# Properties predicted by machine learning for materials that may not exist

an ML model of the study of adsorption in HSE06+D4 (starting from r²SCAN's structures) gives a (111)-oriented surface of cubic CoInCr4Se8 (F-43m, #216) an energy change on hydrogen adsorption using the HSE06 hybrid functional with Grimme's D4 dispersion of -0.12 eV.
ML-DFT (r2SCAN) gives a (110)-oriented surface of tetragonal V5Se4 (I4/m, #87) a r2SCAN-calculated oxygen adsorption energy ΔE_O of -0.25 eV.
ML-RPBE predicts that a (111)-oriented surface of monoclinic Ba3La4Sm4O15 (C2/c, #15) has an Ead of H using RPBE of 0.27 eV.
ML-DFT (r2SCAN) predicts that a (12-3)-oriented surface of monoclinic Ga3Cu2Ag12AsAu6 (P2, #3) has a r2SCAN-calculated sulfur adsorption energy ΔE_S of -0.90 eV.
ML-DFT (r2SCAN) predicts that the (0001) surface of Ru4InSn6 (R3m) has a r2SCAN-calculated oxygen adsorption energy ΔE_O of 0.38 eV.
ML-RPBE gives a (010)-oriented surface of monoclinic BaSn3Ge (Cm, #8) a RPBE-calculated adsorption energy E_ads for OH of -0.73 eV.
ML-RPBE predicts that a (001)-oriented surface of monoclinic Cs2ZnHf5N8 (P2/m, #10) has an Ead of S using RPBE of -0.74 eV.
ML-RPBE predicts that a (010)-oriented surface of triclinic ordered Na1.5Li0.5WMo2Se4 (P-1, #2) has an Ead of H using RPBE of 0.75 eV.
ML-DFT (r2SCAN) predicts that a (21-30)-oriented surface of hexagonal Sc2InN (P63/mmc, #194) has a r2SCAN-calculated fluorine adsorption energy ΔE_F of -2.97 eV.
ML-RPBE predicts that a (001)-oriented surface of tetragonal Rh4Y4Zn6Te (P4mm, #99) has an Ead of S using RPBE of -1.46 eV.
an ML model of the study of adsorption in HSE06 (starting from r²SCAN's structures) gives the (01-111) surface of GaGeAs (R-3m) a HSE06-calculated hydrogen adsorption energy ΔE_H of -0.03 eV.
an ML model of the study of adsorption in HSE06+D4 (starting from r²SCAN's structures) predicts that a (0001)-oriented surface of rhombohedral Li3Cu2Al3 (R3m, #160) has an energy change on sulfur adsorption using the HSE06 hybrid functional with Grimme's D4 dispersion of -2.28 eV.
ML-RPBE gives a (102)-oriented surface of orthorhombic Pt5IrAs3 (Amm2, #38) an Ead of H using RPBE of -0.40 eV.
ML-RPBE gives the (021) surface of Mn3TiN3 (Cmc21) an Ead of O using RPBE of -0.64 eV.
ML-DFT (r2SCAN) predicts that a (110)-oriented surface of tetragonal Fe11Co5 (P4/mmm, #123) has a r2SCAN-calculated hydrogen adsorption energy ΔE_H of -0.75 eV.
ML-RPBE predicts that a (0001)-oriented surface of trigonal Mg6Ti2N (P-3m1, #164) has an Ead of N using RPBE of -0.57 eV.
ML-DFT (r2SCAN) gives the (112) surface of AlB (I41/amd) a r2SCAN-calculated hydrogen adsorption energy ΔE_H of -0.43 eV.
ML-DFT (r2SCAN) gives a (0001)-oriented surface of hexagonal CaLa3 (P-6m2, #187) a r2SCAN-calculated hydrogen adsorption energy ΔE_H of -0.95 eV.
ML-RPBE predicts that a (100)-oriented surface of monoclinic In2Bi3Sb (P21, #4) has an Ead of H using RPBE of 0.49 eV.
an ML model of the study of adsorption in HSE06 (starting from r²SCAN's structures) predicts that the (015) surface of BaTiO3 (Amm2) has an E_ads of OH (HSE06) of 1.14 eV.
ML-RPBE predicts that a (12-1)-oriented surface of monoclinic La6Sc3Si2Pd6 (Pm, #6) has an Ead of H using RPBE of -0.74 eV.
ML-RPBE predicts that a (01-12)-oriented surface of rhombohedral GaTi3C3N (R3m, #160) has an Ead of H using RPBE of -0.63 eV.
an ML model of the study of adsorption in HSE06+D4 (starting from r²SCAN+rVV10's structures) predicts that a (001)-oriented surface of triclinic C8H6Cl2LiN2O5 (P-1, #2) has an energy change on hydrogen adsorption using the HSE06 hybrid functional with Grimme's D4 dispersion of -0.29 eV.
ML-DFT (r2SCAN) gives a (111)-oriented surface of triclinic W3Al3Cr2 (P-1, #2) a r2SCAN-calculated sulfur adsorption energy ΔE_S of -2.80 eV.
an ML model of the study of adsorption in HSE06+D4 (starting from r²SCAN+rVV10's structures) gives a (101)-oriented surface of tetragonal K2NbI4F2 (I4/mmm, #139) a HSE06-D4 adsorption energy of CO of -0.23 eV.
ML-RPBE gives a (0001)-oriented surface of trigonal La3C2 (P-3m1, #164) an Ead of C using RPBE of 2.88 eV.
ML-DFT (r2SCAN) gives the (0001) surface of Sc3Pt4Al (R-3m) an energy of adsorption of NH3 (r²SCAN meta-GGA) of -1.09 eV.
an ML model of the study of adsorption in HSE06+D4 (starting from r²SCAN's structures) gives the (10-11) surface of SrGa2As2 (P63/mmc) an energy change on fluorine adsorption using the HSE06 hybrid functional with Grimme's D4 dispersion of -1.85 eV.
ML-DFT (r2SCAN) gives a (10-116)-oriented surface of rhombohedral Co4GaSb3Te8 (R-3m, #166) an energy of adsorption of CH3 (r²SCAN meta-GGA) of 0.65 eV.
an ML model of the study of adsorption in HSE06+D4 (starting from r²SCAN's structures) predicts that a (10-14)-oriented surface of rhombohedral Ta7W (R-3m, #166) has a HSE06-D4 adsorption energy of NH3 of -1.32 eV.
ML-RPBE predicts that the (100) surface of Y5Ir2Te2 (Cmce) has an Ead of H using RPBE of -0.50 eV.
ML-RPBE gives a (001)-oriented surface of tetragonal Sc4Hf11NbP16 (P4/mmm, #123) a RPBE-calculated adsorption energy E_ads for CO of -0.53 eV.